Values estimated by a neural network for possibly hypothetical materials:

[ML-r2SCAN] AgMgRhF6 (P42nm, tetragonal) (remark: without LO-TO splitting): maximum zone-center phonon frequency (no LO-TO splitting) = 570 cm-1
[ML-r2SCAN] BaGd2ZnO5 (Pnma, orthorhombic): ion-clamped dielectric constant = 4.41
[ML-r2SCAN+rVV10] AgZn2GaTe4 (I-42m), at 300 K: isotopically pure lattice thermal conductivity = 4.3 W m-1 K-1
[ML-HSE06] Cs2ZrTi3O9 (P-1, triclinic): predicted E_gap = 5.14 eV
[ML-r2SCAN+rVV10] Sn39H31NO4S (P1): formation energy = -0.10 eV atom⁻¹
[ML-r2SCAN+rVV10] bilayer Mg3Ge2O5(OH)4 (group 185) (remark: this method failed a lab check): work of adhesion = 0.348 J/m²
[ML-r2SCAN+rVV10] non-crystalline Si-B-Al-O-N (cation ratio Si:B:Al = 62:28:10, N/(N+O) = 0.17) (remark: a learned potential made the glass): E-modulus = 75 GPa
[ML-r2SCAN+D3] non-crystalline As–Sb–S (54 at.% As, 8 at.% Sb and 38 at.% S) (remark: a learned potential made the glass): predicted energy gap excluding band tails = 1.61 eV
[ML-r2SCAN+rVV10] TaMo4ReS12 (P-6): predicted E_gap = 0.91 eV
[ML-r2SCAN+rVV10] non-crystalline ZrTiTaOx (Zr:Ti:Ta = 45:40:15) (remark: a learned potential made the glass): E-modulus = 125 GPa
[ML-r2SCAN] AgScSe2 (P-3m1, trigonal): formation energy = -1.26 eV atom⁻¹
[ML-r2SCAN+rVV10] non-crystalline Hf-B-O-N (cation ratio Hf:B = 95:5, N/(N+O) = 0.68) (remark: a learned potential made the glass): E-modulus = 168 GPa